Neural-network predictions for possibly hypothetical materials

ML-DFT-r2SCAN run on Al4As2Se3 (P1, no. 1) finished: modulus of elasticity in shear = 30.3 GPa
ML-DFT-HSE06 run on Na2(OH)I (Pnma, no. 62), interstitial iodine (remark: further charges may be stable) finished: (+1/0) charge transition level above the VBM = 1.66 eV
ML-DFT-r2SCAN run on K9U7MnGa7Cl47 (C2/c) finished: compression modulus = 15.1 GPa
ML-r2SCAN+rVV10 with HSE06 band edges run on monolayer PdSe2 on VTe2 (remark: this method failed a lab check) finished: electron Schottky barrier = 1.18 eV
ML-r2SCAN+rVV10 run on amorphous Hf0.35Si0.28Al0.19Y0.18O1.815 (remark: a learned potential made the glass) finished: elastic modulus = 114 GPa
an ML model of a dielectric-dependent hybrid+SOC run on BaxPb1−xHfO3 (x = 0.5)/KNbO3, pseudomorphic on BaSnO3(001) (remark: this method failed a lab check) finished: conduction band step from the first layer to the second layer = -1.91 eV
ML-r2SCAN+rVV10 run on Li10Np10Sn3Sb2Se30 (P212121, no. 19) finished: effective hole mass = 3.3 m₀
ML-HSE06+SOC run on AlAs1−xSbx (x = 0.75)/GaN, pseudomorphic on GaSb(001) (remark: this method failed a lab check) finished: valence band step from the second layer to the first layer = 0.54 eV
ML-DFT-r2SCAN run on intermetallic Ir3InGa2 (0001) surface (P6/mmm, no. 191) finished: surface energy = 1.51 J m-2
ML-DFT-HSE06 run on Zn4B2S6O25 (P42/nmc, no. 137) finished: ε∞ = 2.57
ML-DFT-r2SCAN run on tin vanadium telluride Sn3VTe5 (P63/mcm, no. 193), (10-11) surface finished: work function = 4.69 eV
ML-r2SCAN+rVV10 run on BaCu2SnSe4 (P6322) finished: compression modulus = 48.1 GPa
ML-r2SCAN+rVV10 with HSE06 band edges run on face-centered cubic Pd (100)/rhombohedral Bi2Te3 (0001) (remark: this method failed a lab check) finished: electron Schottky barrier = -0.45 eV
an ML model of a dielectric-dependent hybrid+SOC run on β-Al1.25In0.5Ga0.25O3/β-AlxIn1−xGaO3 (x = 0.75), pseudomorphic on β-Al1.25In0.25Ga0.5O3(001) (remark: this method failed a lab check) finished: conduction band step from the first layer to the second layer = 0.03 eV
ML-DFT-r2SCAN run on calcium bismuth titanium oxide CaBi2TiO6 (P1, no. 1) finished: me* = 0.95 m₀
ML-r2SCAN with hybrid band edges run on InGaAs2/La0.9Zn0.1O1.45 interface (remark: a learned potential made the glass; this method failed a lab check) finished: conduction band discontinuity (barrier for electrons) = 2.66 eV